{"formula": "Ag4Mg5Pd", "sg": "No. 123", "xc": "ML-DFT (r2SCAN)", "intensity reflection coefficient at 450 nm [%]": 74.6}
{"formula": "InNbPPd", "sg": "No. 216", "xc": "ML-DFT (r2SCAN)", "intensity reflection coefficient at 450 nm [%]": 48.6}
{"formula": "Co3Fe3Mg2", "sg": "No. 47", "xc": "ML-DFT (r2SCAN)", "intensity reflection coefficient at 450 nm [%]": 53.7}
{"formula": "SrBaGa", "sg": "C2/m", "xc": "ML-DFT (r2SCAN)", "intensity reflection coefficient at 450 nm [%]": 46.6}
{"formula": "Mg2Pt3Y", "sg": "No. 194", "xc": "ML-DFT (r2SCAN)", "intensity reflection coefficient at 450 nm [%]": 49.0}
{"formula": "MnRhSe2", "sg": "No. 115", "xc": "ML-DFT (r2SCAN)", "intensity reflection coefficient at 450 nm [%]": 37.4}
{"formula": "Ga2Ti3", "sg": "No. 127", "xc": "ML-DFT (r2SCAN)", "intensity reflection coefficient at 450 nm [%]": 44.8}
{"formula": "AgDy4Te8Y3", "sg": "No. 166", "xc": "ML-r²SCAN+rVV10", "intensity reflection coefficient at 450 nm [%]": 20.8}
{"formula": "Ca3P2Rh6S", "sg": "No. 166", "xc": "ML-r²SCAN+rVV10", "intensity reflection coefficient at 450 nm [%]": 49.0}
{"formula": "GaNi15Se6Si2", "sg": "No. 2", "xc": "ML-r²SCAN+rVV10", "intensity reflection coefficient at 450 nm [%]": 48.6}
{"formula": "Nb6RuPt5", "sg": "Immm", "xc": "ML-DFT (r2SCAN)", "intensity reflection coefficient at 450 nm [%]": 58.6}
{"formula": "Au3Gd4Rh", "sg": "No. 166", "xc": "ML-DFT (r2SCAN)", "intensity reflection coefficient at 450 nm [%]": 38.3}
{"formula": "Ag3AlGa4Hf2", "sg": "No. 115", "xc": "ML-DFT (r2SCAN)", "intensity reflection coefficient at 450 nm [%]": 53.5}
{"formula": "HfRhPtZn", "sg": "I-4m2", "xc": "ML-DFT (r2SCAN)", "intensity reflection coefficient at 450 nm [%]": 47.3}
{"formula": "Bi2S", "sg": "No. 164", "xc": "ML-r²SCAN+rVV10", "intensity reflection coefficient at 450 nm [%]": 58.9}
{"formula": "Al4BaS", "sg": "No. 63", "xc": "ML-DFT (r2SCAN)", "intensity reflection coefficient at 450 nm [%]": 57.4}
{"formula": "Ba2Bi2Y", "sg": "No. 72", "xc": "ML-DFT (r2SCAN)", "intensity reflection coefficient at 450 nm [%]": 36.6}
{"formula": "Tm4N2Sb", "sg": "Cmcm", "xc": "ML-DFT (r2SCAN)", "intensity reflection coefficient at 450 nm [%]": 31.0}
{"formula": "Ag12Rh6Sr", "sg": "No. 166", "xc": "ML-DFT (r2SCAN)", "intensity reflection coefficient at 450 nm [%]": 56.3}
{"formula": "Al3Cu6Ga3In", "sg": "No. 71", "xc": "ML-DFT (r2SCAN)", "intensity reflection coefficient at 450 nm [%]": 71.0}
{"formula": "UTi3Al10Fe5Ir6", "sg": "P4/mmm", "xc": "ML-DFT (r2SCAN)", "intensity reflection coefficient at 450 nm [%]": 49.2}
{"formula": "Ag3Al2Zn8", "sg": "No. 166", "xc": "ML-DFT (r2SCAN)", "intensity reflection coefficient at 450 nm [%]": 78.4}
{"formula": "Cr3CSc", "sg": "I4/mcm", "xc": "ML-DFT (r2SCAN)", "intensity reflection coefficient at 450 nm [%]": 49.5}
{"formula": "Re3FeCo4", "sg": "Amm2", "xc": "ML-DFT (r2SCAN)", "intensity reflection coefficient at 450 nm [%]": 63.2}